Rough figures, taken from calculations and perturbed at random.

In the case of yttrium replacing hafnium adjacent to carbon replacing oxygen in monoclinic hafnium oxide, the transition level (2−/0) above Ev from approximate PBE0 is 3.46 eV.
For tantalum replacing zirconium adjacent to calcium replacing zirconium in monoclinic zirconia (remark: the host may rearrange around Ca_Zr–Ta_Zr(+1)), we find the approximate PBE0 transition level (−/+) above Ev to be 1.68 eV.
For the donor level (0/+) above Ev of silicon replacing gallium adjacent to nitrogen replacing oxygen in β-gallium oxide (C2/m), approximate PBE0 yields about 1.93 eV.
The approximate HSE06 prediction for the transition level (−/+) above Ev of phosphorus replacing silicon adjacent to germanium replacing silicon in alpha-quartz silica (remark: the host may rearrange around Ge_Si–P_Si(-1)) is about 5.70 eV.
In the approximate HSE06 description of a zirconium vacancy in HZO (Pc, modeled as an ordered alloy) (remark: the host may rearrange around v_Zr(-1); v_Zr can rearrange into a lower defect), the double acceptor level (2−/−) above Ev is about 1.28 eV.
Note that the approximate HSE06 donor level (0/+) above Ev for sulfur replacing nitrogen adjacent to calcium replacing gallium in hexagonal gallium nitride is 0.6 eV.
This section concerns Hf on Ge's site next to Hf on Ge's site in alpha-quartz GeO2 (P3121), whose donor level (0/+) above Ev in approximate HSE06 is 1.25 eV.
Going by approximate HSE06, the transition level (+/5+) above Ev for C on N's site next to Ga on Al's site in wurtzite AlN (P63mc) (remark: C_N–Ga_Al(+5) may not be converged) should be about 0.45 eV.
Approximate PBE0 | C on O's site next to N on O's site in beta-Ga2O3 (C2/m) | transition level (+/3+) above Ev | about 2.6 eV
For an aluminum vacancy adjacent to zinc replacing aluminum in sapphire (alumina) (remark: Zn_Al–v_Al can rearrange into a lower defect), the approximate HSE06 triple acceptor level (3−/2−) above Ev is 2.06 eV.
Using approximate PBE0, we find that the triple acceptor level (3−/2−) above Ev for a tin vacancy adjacent to niobium replacing tin in rutile tin dioxide (P42/mnm) (remark: Nb_Sn–v_Sn can rearrange into a lower defect) is about 2.54 eV.
